Machine-learning estimates (not calculations):

Co(0001) deposited on Ti-terminated 211 MAX-structured Ti2AlN(0001)
functional: ML-r2SCAN+rVV10
remark: this method failed a lab check
work of separation: 5.30 J/m²

Co(0001) deposited on ζ-Fe2N-structured Mo2C(110)
functional: ML-r2SCAN+rVV10
remark: this method failed a lab check
work of separation: 4.07 J/m²

Sn(100) on SrF2(110) (fluorite structure)
functional: ML-r2SCAN+rVV10
remark: this method failed a lab check
work of separation: 0.33 J/m²

AgMg(110) deposited on fluorite-structured CdF2(111)
functional: ML-r2SCAN+rVV10
remark: this method failed a lab check
work of separation: 1.23 J/m²